A machine-learned model estimated all of the following values to approximate the stated functional; they are not calculations or measurements. Some random noise has been added.

With the ML-HSE06 functional, the binding energy (neutral pair from neutral constituents, energy cost of separating the pair) for a complex of interstitial oxygen and substitutional bromine in Si works out to 1.4 eV.
Based on ML-HSE06, the trapping energy (energy released when the neutral cluster binds one more neutral interstitial) for one tantalum atom in an interstitial position added to a cluster of one Sb substituted next to a vacancy in diamond cubic Si is estimated at 2.92 eV.
At the ML-HSE06 level, the binding energy for neutral defects (positive = bound) for the Ru-Ba pair (Ru_i–Ba_Ge) in diamond-cubic Ge (Fd-3m, #227) is 2.4 eV.
Property: binding energy (positive if they attract) (between neutral defects); system: Ag on Si's site next to Al on Si's site in diamond cubic Si (Fd-3m); ML-HSE06 value: 0.5 eV.
Based on ML-HSE06, the binding energy Eb (neutral defects, > 0 is attractive) for a complex of Br replacing Ge and Mg replacing Ge in zinc-blende Si0.5Ge0.5 (F-43m, #216, modeled as an ordered alloy) is estimated at 1.77 eV.
